{"formula": "amorphous SiO2–Y2O3–La2O3–HfO2 (49.7 mol% SiO2, 24.8 mol% Y2O3, 9.4 mol% La2O3, 16.1 mol% HfO2)", "xc": "ML-r2SCAN with HSE06's shift", "remark": "a learned potential made the glass; this method failed a lab check", "predicted Tauc optical gap [eV]": 6.04}
{"formula": "amorphous Nb64La36 oxide", "xc": "ML-r2SCAN with HSE06's shift", "remark": "a learned potential made the glass; this method failed a lab check", "predicted Tauc optical gap [eV]": 4.48}
{"formula": "amorphous Si64Ca18Ti12Co6 oxide", "xc": "ML-r2SCAN with HSE06's shift", "remark": "a learned potential made the glass; this method failed a lab check", "predicted Tauc optical gap [eV]": 4.64}
{"formula": "amorphous Al0.46Si0.32Hf0.22O1.64N0.09", "xc": "ML-r2SCAN with HSE06's shift", "remark": "a learned potential made the glass; this method failed a lab check", "predicted Tauc optical gap [eV]": 5.56}
{"formula": "amorphous Sb43Ge17Se40", "xc": "ML-r2SCAN with HSE06's shift", "remark": "a learned potential made the glass; this method failed a lab check", "predicted Tauc optical gap [eV]": 0.57}
{"formula": "amorphous ZrO2–La2O3–BaO–Nb2O5 (72.5 mol% ZrO2, 12.9 mol% La2O3, 10.5 mol% BaO, 4.1 mol% Nb2O5)", "xc": "ML-r2SCAN with HSE06's shift", "remark": "a learned potential made the glass; this method failed a lab check", "predicted Tauc optical gap [eV]": 4.88}
{"formula": "a-Si₀.₆₅Al₀.₂₅La₀.₁O₁.₃₇₃N₀.₃₀₁", "xc": "ML-r2SCAN with HSE06's shift", "remark": "a learned potential made the glass; this method failed a lab check", "predicted Tauc optical gap [eV]": 5.72}
{"formula": "amorphous SiO2–Al2O3–BaO (74.3 mol% SiO2, 14.3 mol% Al2O3, 11.4 mol% BaO)", "xc": "ML-r2SCAN with HSE06's shift", "remark": "a learned potential made the glass; this method failed a lab check", "predicted Tauc optical gap [eV]": 6.66}
{"formula": "amorphous Ga23Si14Se63 (at.%)", "xc": "ML-r2SCAN with HSE06's shift", "remark": "a learned potential made the glass; this method failed a lab check", "predicted Tauc optical gap [eV]": 2.01}
{"formula": "amorphous Ta0.41Ca0.3Si0.29O0.78N0.75", "xc": "ML-r2SCAN with HSE06's shift", "remark": "a learned potential made the glass; this method failed a lab check", "predicted Tauc optical gap [eV]": 3.58}
{"formula": "amorphous Lu74Ga14Ba12 oxide", "xc": "ML-r2SCAN with HSE06's shift", "remark": "a learned potential made the glass; this method failed a lab check", "predicted Tauc optical gap [eV]": 4.66}
{"formula": "amorphous Nb6P56Te10S28 (at.%)", "xc": "ML-r2SCAN with HSE06's shift", "remark": "a learned potential made the glass; this method failed a lab check", "predicted Tauc optical gap [eV]": 1.10}
{"formula": "amorphous ZrO2–PbO (63 mol% ZrO2, 37 mol% PbO)", "xc": "ML-r2SCAN with HSE06's shift", "remark": "a learned potential made the glass; this method failed a lab check", "predicted Tauc optical gap [eV]": 3.46}
{"formula": "amorphous Ge66Fe34 oxide", "xc": "ML-r2SCAN with HSE06's shift", "remark": "a learned potential made the glass; this method failed a lab check", "predicted Tauc optical gap [eV]": 4.40}
{"formula": "amorphous Zr92Hf8 oxide", "xc": "ML-r2SCAN with HSE06's shift", "remark": "a learned potential made the glass; this method failed a lab check", "predicted Tauc optical gap [eV]": 5.06}
{"formula": "amorphous Zr49As14Se37 (at.%)", "xc": "ML-r2SCAN with HSE06's shift", "remark": "a learned potential made the glass; this method failed a lab check", "predicted Tauc optical gap [eV]": 2.43}
{"formula": "amorphous Bi22Ge25Te53 (at.%)", "xc": "ML-r2SCAN with HSE06's shift", "remark": "a learned potential made the glass; this method failed a lab check", "predicted Tauc optical gap [eV]": 0.63}
{"formula": "amorphous CaO–SiO2 (53 mol% CaO, 47 mol% SiO2)", "xc": "ML-r2SCAN with HSE06's shift", "remark": "a learned potential made the glass; this method failed a lab check", "predicted Tauc optical gap [eV]": 6.14}
{"formula": "amorphous P2O5–Al2O3–CaO (50.5 mol% P2O5, 33 mol% Al2O3, 16.5 mol% CaO)", "xc": "ML-r2SCAN with HSE06's shift", "remark": "a learned potential made the glass; this method failed a lab check", "predicted Tauc optical gap [eV]": 7.31}
{"formula": "amorphous Si73Li14B13 oxide", "xc": "ML-r2SCAN with HSE06's shift", "remark": "a learned potential made the glass; this method failed a lab check", "predicted Tauc optical gap [eV]": 7.53}
{"formula": "amorphous Ga66Ge5Se29 (at.%)", "xc": "ML-r2SCAN with HSE06's shift", "remark": "a learned potential made the glass; this method failed a lab check", "predicted Tauc optical gap [eV]": 0.82}
{"formula": "amorphous Ta76Si12Hf12 oxide", "xc": "ML-r2SCAN with HSE06's shift", "remark": "a learned potential made the glass; this method failed a lab check", "predicted Tauc optical gap [eV]": 4.78}
{"formula": "amorphous As17Ag9S74", "xc": "ML-r2SCAN with HSE06's shift", "remark": "a learned potential made the glass; this method failed a lab check", "predicted Tauc optical gap [eV]": 1.61}
{"formula": "amorphous BaO–Nb2O5–La2O3 (85.7 mol% BaO, 9.7 mol% Nb2O5, 4.6 mol% La2O3)", "xc": "ML-r2SCAN with HSE06's shift", "remark": "a learned potential made the glass; this method failed a lab check", "predicted Tauc optical gap [eV]": 4.17}